Machine-learning estimates, not calculations

We ran ML-predicted HSE06 on Br migration by the interstitial mechanism in BAs (F-43m) (zinc-blende, charge +1) and found that its energy barrier for diffusion (excluding formation) is 1.84 eV. When C on Zr's site next to interstitial Be in Hf0.5Zr0.5O2 in hafnia's polar orthorhombic form, with Hf and Zr in alternate (001) planes is calculated with surrogate HSE06 (remark: shallow levels aren't counted), the ε(0/-2) above the valence band maximum is 4.32 eV. We ran surrogate HSE06 on interstitial Li beside an extra, interstitial Ga atom in β-Ga2O3 and found that its association energy for Ga_i(+1) + Li_i(+1) + 2 e⁻ → Ga_i–Li_i(0) is -0.02 eV. We ran ML-HSE06 on tungsten in place of one aluminum atom paired with a zirconium atom occupying an aluminum site in alpha-Al2O3 (R-3c) and found that its binding energy (positive if they attract) (Fermi level at the conduction band's bottom) is 1.36 eV. When Co(i), q = +3 in SiC (4H) is calculated with estimated r2SCAN, the kinetic barrier to long-range diffusion is 3.09 eV. When a complex of Ba occupying one Hf site and Ti on the Hf sublattice at nearest-neighbour separation in HfO2 (Pca21) is calculated with ML-estimated HSE06, the pair binding energy (Ba_Hf(-2) + Ti_Hf(-1) → Ba_Hf–Ti_Hf(-3)) is 0.02 eV. When the K_Si-V_O complex in hafnon, HfSiO4 is calculated with ML-HSE06 (remark: shallow levels aren't counted), the transition level below conduction band (+1/-1) is 5.13 eV. We ran surrogate HSE06 on the F_i-Mn_i complex in silicon and found that its binding energy when E_F lies at mid-gap is 0.87 eV. We ran surrogate HSE06 on W replacing a Ga atom beside Ca substituting for Ga in zinc-blende GaAs (remark: shallow levels aren't counted) and found that its 0/-1 charge-state transition energy above the VBM is 1.27 eV. We ran ML-estimated HSE06 on one Mg atom in place of a host Zr atom immediately neighbouring substitutional Na on the Zr site in monoclinic ZrO2 (remark: shallow levels aren't counted) and found that its E_C − ε(-1/-3) is 3.57 eV. When C on O's site next to P on O's site in hexagonal La2O3 (P-3m1) is calculated with ML-estimated HSE06 (remark: shallow levels aren't counted), the thermodynamic +7/+5 level above the valence band is 1.6 eV. We ran estimated HSE06 on a complex of the F_N substitutional defect and the K_i defect at nearest-neighbour separation in wurtzite GaN and found that its E_B (neutral) is 0.47 eV. We ran ML-r2SCAN on W migration by the vacancy mechanism in GeO2 (P42/mnm) (rutile, on Ge's site, paired with a vacancy of Ge, charge -2) and found that its migration enthalpy is 3.47 eV. We ran ML-estimated HSE06 on a Si vacancy beside a Ca_Si substitution in β-Si3N4 and found that its binding energy when E_F lies at mid-gap is -0.16 eV. When a complex of a single Nb atom replacing Si and one B atom in place of a host Si atom at nearest-neighbour separation in alpha-quartz SiO2 (P3221) is calculated with surrogate HSE06 (remark: shallow levels aren't counted), the transition level for -1/-2 relative to the VBM is 7.07 eV. We ran surrogate HSE06 on Ta on In's site next to Y on In's site in bixbyite In2O3 and found that its binding energy (positive if they attract) (Ta_In(+2) + Y_In(0) → Ta_In–Y_In(+2)) is 0.12 eV.